AlSiS₃ (Cmc2₁) by ML-r²SCAN → phonon free energy Fph(600 K) -77 meV atom⁻¹